Machine-learning estimates, not calculations

Compound & Method & Remark & Work of separation [J/m²] \\
\hline
film of Pd$_3$S(001) on ZnF$_2$(100) & ML-estimated r2SCAN+rVV10 & this method failed a lab check: work of separation & 0.67 \\
film of Mo$_2$N(101) on FeSi(110) & ML-estimated r2SCAN+rVV10 & this method failed a lab check: work of separation & 4.97 \\
film of LaPd$_3$(111) on InGa$_3$N$_4$(010) [wurtzite (11-20)] & ML-estimated r2SCAN+rVV10 & this method failed a lab check: work of separation & 2.09 \\
film of DyH$_2$(111) on Pt$_3$Ge$_2$(001) & ML-estimated r2SCAN+rVV10 & - & 2.08 \\
film of NiF$_2$(110) on SnSe$_2$(0001) & ML-estimated r2SCAN+rVV10 & - & 0.27 \\
AlF$_3$(10−10) with a CuAu(101) overlayer & ML-estimated r2SCAN+rVV10 & this method failed a lab check: a work of adhesion's change between two substrates & 0.3 \\
P-6m2 WC(11-20) on P4/mmm FePt(100) & ML-estimated r2SCAN+rVV10 & - & 4.74 \\
film of TiW(111) [bcc (111)] on InS(101) & ML-estimated r2SCAN+rVV10 & this method failed a lab check: work of separation & 3.01 \\
film of PdCoO$_2$(01-15) on Zr(10-10) & ML-estimated r2SCAN+rVV10 & - & 4.85 \\
film of TeO$_3$(01-12) on Te$_2$O$_5$(100) & ML-estimated r2SCAN+rVV10 & - & 1.47 \\
Fm-3m TiN(100) on Fm-3m GeTe(110) & ML-estimated r2SCAN+rVV10 & this method failed a lab check: work of separation & 0.87 \\
Pnnm In4Te3(010) on I-42d CuInTe2(110) & ML-estimated r2SCAN+rVV10 & - & 0.38 \\
film of WC(10-10) on monoclinic Al$_2$O$_3$(100) & ML-estimated r2SCAN+rVV10 & this method failed a lab check: work of separation & 0.96 \\
film of K(110) on CaZnF$_4$(001) & ML-estimated r2SCAN+rVV10 & this method failed a lab check: work of separation & 0.42 \\
R3m RbIO3(11-20) on R-3m TlBiTe2(10-14) & ML-estimated r2SCAN+rVV10 & - & 0.37 \\
Fm-3m HgPo(100) on I4/mcm Hf2Ge(101) & ML-estimated r2SCAN+rVV10 & - & 1.96 \\
film of NiAl(110) on trigonal La$_2$O$_3$(01-11) & ML-estimated r2SCAN+rVV10 & this method failed a lab check: work of separation & 1 \\
film of TaC(100) on Ag$_2$BaSnS$_4$(001) & ML-estimated r2SCAN+rVV10 & this method failed a lab check: work of separation & 0.85 \\
I4/mmm Pt2Si(101) on Fm-3m Rb2PtCl6(111) & ML-estimated r2SCAN+rVV10 & this method failed a lab check: work of separation & 0.65 \\
film of PrH$_2$(111) on GdAlO$_3$(110) & ML-estimated r2SCAN+rVV10 & this method failed a lab check: work of separation & 1.38 \\
I41/amd Mo2N(100) on Pm-3m LaZn(110) & ML-estimated r2SCAN+rVV10 & - & 2.57 \\
film of CoPt(101) on TaAs$_2$(10-1) & ML-estimated r2SCAN+rVV10 & - & 2.33 \\
film of MoN(11-20) on ZnPtF$_6$(01-12) & ML-estimated r2SCAN+rVV10 & this method failed a lab check: work of separation & 2.92 \\
film of ZrTe(11-20) on NbAs(101) & ML-estimated r2SCAN+rVV10 & - & 1.84 \\
Zr(0001) on ZrO2-ended BaZrO3(001) (cubic perovskite structure) & ML-estimated r2SCAN+rVV10 & this method failed a lab check: a work of adhesion's change between two substrates & 1.9 \\
film of WC(10-11) on SrS(100) & ML-estimated r2SCAN+rVV10 & this method failed a lab check: work of separation & 0.97 \\
film of Sr$_2$Nb$_5$O$_9$(001) on ErMg(100) & ML-estimated r2SCAN+rVV10 & - & 2.53 \\
Fm-3m ScSe(100) on P6/mmm HfB2(11-20) & ML-estimated r2SCAN+rVV10 & - & 2.37 \\
film of Ta$_5$B$_6$(010) on cubic GaN(100) & ML-estimated r2SCAN+rVV10 & this method failed a lab check: work of separation & 5.38 \\
I4/mcm Ni2B(211) on Fm-3m YSe(100) & ML-estimated r2SCAN+rVV10 & - & 2.26 \\
film of Pt$_2$Si$_3$(10-10) on AgCu$_2$PS$_4$(010) & ML-estimated r2SCAN+rVV10 & this method failed a lab check: work of separation & 0.76 \\
Pm-3m HoMg(110) on Fd-3m ZrMo2(100) & ML-estimated r2SCAN+rVV10 & - & 3.16 \\